K3MgTi7O16 (potassium magnesium titanium oxide) in P1, no. 1, (2-10) slab
functional: ML-r²SCAN+U
ionization potential: 3.15 eV

KGa2RuO6 (potassium gallium ruthenium oxide) in Cmcm, no. 63, (130) slab
functional: ML-r²SCAN+rVV10
ionization potential: 5.16 eV

Na2SrGe in P4212, (001) surface
functional: ML-DFT (r2SCAN)
ionization potential: 2.30 eV

Sr3BaS4 (strontium barium sulfide) in Cmmm, no. 65, (201) slab
functional: ML-r²SCAN+rVV10
ionization potential: 4.61 eV

FeAlO3 (iron aluminum oxide) in R-3c, no. 167, (10-11) slab
functional: ML-DFT (r2SCAN)
ionization potential: 6.50 eV

BaPbBr4 (barium lead bromide) in P4/mmm, no. 123, (101) slab
functional: ML-DFT (r2SCAN)
ionization potential: 6.84 eV

Mg3Sb2 in I41/acd, (001) surface
functional: ML-DFT (r2SCAN)
ionization potential: 4.79 eV

AuZnCuSiSe2S2 in P21, no. 4, (001) slab
functional: ML-r²SCAN+rVV10
ionization potential: 5.56 eV

AlGa2Se2S2 in P63/mmc, no. 194, (10-10) slab
functional: ML-r²SCAN+rVV10
ionization potential: 5.90 eV

K2Pb2S3 (potassium lead sulfide) in Pnma, no. 62, (001) slab
functional: ML-r²SCAN+rVV10
ionization potential: 4.12 eV

VBeKOF3 in R3m, no. 160, (11-20) slab
functional: ML-r²SCAN+rVV10
ionization potential: 3.05 eV

CdGa4Sb4Te in R3m, (11-20) surface
functional: ML-DFT (r2SCAN)
ionization potential: 4.87 eV